Predictions of a model fitted to DFT for materials that may not exist (not simulated directly):

Al2 As3 Cr1 O12 Rh2 (C222$_1$, orthorhombic) by ML-r²SCAN+U => elastic constant (C13) 97 GPa
Au2 Ba1 Ga2 Rh2 Sn2 Zn1 (Cmmm, orthorhombic) by ML-DFT (r2SCAN) => volume 21 Å³/atom
Sr2Ag4MgGa3 (P-4m2) by ML-DFT (r2SCAN) => Poisson ratio 0.37
AcCuTh2N4 (Cmcm) by ML-DFT (r2SCAN) => electron polaron binding 78 meV
Rb2AgNpBr6 (Fm-3m) by ML-r²SCAN+rVV10 shifted to the HSE06 gap => efficiency of an ideal solar cell 0.5 μm thick by direct absorption 1 %
Co4Pt3 (P-1) by ML-DFT (r2SCAN) => states at the Fermi level 0.7 per eV per atom
Si5 Sr3 (P-62m, hexagonal) by ML-DFT (r2SCAN) => Poisson ratio 0.20
R-3m RbLaSe$_2$ (0001) with a Fm-3m Al (110) overlayer by ML-r²SCAN+rVV10 => shortest distance across 3.7 Å